compound & functional & remark & formation energy per atom [eV/atom] \\
\hline
glassy yttrium silicon aluminum lanthanum oxide (Y$_{0.51}$Si$_{0.25}$Al$_{0.15}$La$_{0.09}$O$_{1.625}$) & ML-r²SCAN & a learned potential made the glass & -3.47 \\